Output of a DFT surrogate for real and hypothetical materials.

Calculations on SrZnGe$_{2}$O$_{6}$ in C2/c with ML-r2SCAN yield a high-frequency relative permittivity of 3.41.
With ML-r2SCAN, we obtain for Hf$_{4}$TiSnO$_{11}$ in P3m1 an electronic contribution to the dielectric constant from r2SCAN of 5.00.